Within ML-HSE06, C2H8O6NiS2 in P21/c is found to have an estimated smallest direct gap of 4.99 eV. Gd2Mo3O12 in Ia-3d was studied in ML-HSE06, where its estimated smallest direct gap equals 5.29 eV. ScSbSe3 in R3m was studied in ML-GW (G₀W₀@r²SCAN), where its estimated smallest direct gap equals 1.41 eV. BeB<sub>2</sub>O<sub>4</sub> in No. 1 was studied in ML-r²SCAN+U+rVV10, where its estimated smallest direct gap equals 8.05 eV. C<sub>12</sub>H<sub>10</sub>Li<sub>2</sub>Ta<sub>4</sub>O<sub>10</sub> in No. 11 was studied in ML-HSE06, where its estimated smallest direct gap equals 3.53 eV. Within ML-HSE06, K<sub>2</sub>YPuRhS<sub>6</sub> in No. 38 is found to have an estimated smallest direct gap of 1.47 eV. SrMg<sub>2</sub>P<sub>2</sub> in No. 139 was studied in ML-HSE06, where its estimated smallest direct gap equals 1.96 eV. tetragonal tantalum oxide phosphate was studied in ML-HSE06, where its estimated smallest direct gap equals 5.86 eV. Within ML-HSE06, Ca<sub>3</sub>Nd<sub>2</sub>O<sub>5</sub>Br<sub>2</sub> in No. 139 (remark: 4f levels left out) is found to have an estimated smallest direct gap of 5.07 eV. Ra<sub>3</sub>SrO<sub>4</sub> in No. 160 was studied in ML-r²SCAN0, where its estimated smallest direct gap equals 4.13 eV. YSe<sub>2</sub> (yttrium diselenide) in No. 71 was studied in ML-HSE06, where its estimated smallest direct gap equals 1.59 eV. K2Rb2CaAc4NiO14 in I4/mmm was studied in ML-r²SCAN+U, where its estimated smallest direct gap equals 0.97 eV.